Approximate values from a learned model for possibly hypothetical materials:

compound; symmetry; case; theory; remark; result
Al₅Cu₂Li₃S₁₀; I4̄2d, No. 122; antisite Li on the S sublattice (Li_S); ML-HSE; further charges may be stable; trap level E_t − E_v (1-/0) 2.6 eV
(100) ZnSr₃S₄ surface; P4̄3m, No. 215; -; ML-RPBE; -; RPBE-calculated hydrogen adsorption energy ΔE_H* 1.1 eV
MgB2 on Cd2SeTe(001); -; -; ML-r²SCAN; -; interfacial energy γ 0.3 J m⁻²
CuNiMnS3; P21/m; -; ML-r²SCAN+rVV10; -; ω_p 2.0 eV
Rb₂SiAs₂; Ibam, No. 72; -; ML-r²SCAN+rVV10; without LO-TO splitting; top zone-centre optical mode 420 cm-1
CdAg₂GeO₂S₂; C2, No. 5; -; ML-r²SCAN; -; shear modulus 15 GPa
In₀.₅Al₀.₁₈₇₅Ga₀.₃₁₂₅As/Al₀.₅₆₂₅Ga₀.₄₃₇₅P₀.₈₁₂₅Sb₀.₁₈₇₅ heterojunction grown on InAs(001); -; -; ML-HSE06 with spin–orbit coupling; this method failed a lab check; conduction band offset (Al₀.₅₆₂₅Ga₀.₄₃₇₅P₀.₈₁₂₅Sb₀.₁₈₇₅ relative to In₀.₅Al₀.₁₈₇₅Ga₀.₃₁₂₅As) 0.3 eV
Ca6NiMnO8; P4/mmm; (001) surface; ML-r²SCAN+U; -; surface energy σ 0.7 J m⁻²
H in Ti at 500 K; -; -; ML-r²SCAN; -; segregation free energy at grain boundaries (ΔF_seg) 0.0 eV
R-3c IrF3(10-11) on P42/nmc ZrO2(100); -; -; ML-r²SCAN+rVV10 with HSE06 band edges; -; valence band offset (IrF₃ relative to ZrO₂) 1.5 eV
amorphous 80.2SiO₂·13.8B₂O₃·6Al₂O₃; -; -; ML-r²SCAN; a learned potential made the glass; low-frequency dielectric constant 3.9
BaLi₂SiSnS₈O₄; Fdd2, No. 43; -; ML-r²SCANh; without LO-TO splitting; top zone-centre optical mode 1097 cm-1
amorphous Al49Si39Ta7La5 oxide; -; -; ML-r²SCAN; a learned potential made the glass; formation energy per atom -3.0 eV atom⁻¹
Ba3Sc2SiSb4Te2; Cmce; -; ML-r²SCAN; -; B_0 42 GPa
MgCrP2O7; P-1; (001) surface, from the bulk band edges; ML-HSE; -; VBM depth below vacuum 6.5 eV
Al3BC3; P63cm; -; ML-r²SCAN; -; estimated E_g 2.0 eV